A fitted model's guesses for known or invented materials (not simulated directly):

We ran ML-HSE06 on InAl$_{3}$(YO$_{3}$)$_{4}$ in R32, No. 155 and found that its optical dielectric constant is 3.70.
We ran ML-r2SCAN on Fe$_{3}$GePo in P$\bar{6}$m2, No. 187 and found that its shear elastic modulus is 28.7 GPa.
When SrFeB$_{4}$ in I4/mmm, No. 139 is calculated with ML-HSE06, the predicted E$_{gap}$ is 0.00 eV.
We ran ML-r2SCAN on triclinic CrCaTeSeS4O5 in P1 and found that its conduction-band effective mass is 2.77 m_0.
When Ag2YIO6 in Fm-3m is calculated with ML-HSE06, the predicted E$_{gap}$ is 2.84 eV.
We ran ML-r2SCAN on LaBiF$_{6}$ in P$\bar{6}$m2, No. 187 and found that its conduction-band effective mass is 3.5 m_0.
When Ga$_{0.5}$Al$_{0.5}$Sb/In$_{0.25}$Al$_{0.75}$As$_{0.1875}$Sb$_{0.8125}$, coherently strained to (110)-oriented InAs is calculated with ML-HSE06 + spin-orbit coupling (remark: this method failed a lab check), the E$_{v}$(Al$_{0.5}$Ga$_{0.5}$Sb) - E$_{v}$(In$_{0.25}$Al$_{0.75}$As$_{0.1875}$Sb$_{0.8125}$) is 0.17 eV.
We ran ML-r2SCAN+U on the (001) surface of CaYNbVO6 in Pc and found that its surface energy per unit area is 1.47 J/m².
When Fm-3m Al(111) on P-4m2 InGaSb2(112) [zincblende (110)], fit 3 is calculated with ML-r2SCAN+rVV10 with HSE06 band edges (remark: this method failed a lab check), the electron injection barrier is 0.01 eV.
When CaNb$_{4}$O$_{8}$ in P312, No. 149 (300 K) is calculated with ML-r2SCAN+U, the k$_{L}$ (no isotope scattering) is 10.3 W/mK.
When Rb2Sn4O9 in C2/m is calculated with ML-r2SCANh, the optical dielectric constant is 3.16.
When InAl$_{2}$P$_{3}$ in Imm2, No. 44 is calculated with ML-DD-r2SCANH with spin-orbit coupling, the predicted E$_{gap}$ is 2.47 eV.
When MoTe2Br5 in C2/m is calculated with ML-r2SCAN+rVV10, the hole effective mass is 2.66 m_0.
We ran ML-r2SCAN with HSE06's shift on non-crystalline Li$_{0.27}$As$_{0.22}$Se$_{0.51}$ (remark: a learned potential made the glass; this method failed a lab check) and found that its predicted Tauc bandgap E$_{g}$ is 1.93 eV.
We ran ML-r2SCAN on the (110) face of Li$_{4}$GaAl$_{2}$Si$_{3}$O$_{12}$F in Cc, No. 9 and found that its surface energy per unit area is 1.20 J/m².
We ran ML-r2SCAN+rVV10 on SrYAuTe2S in Cmcm and found that its hole effective mass is 0.46 m_0.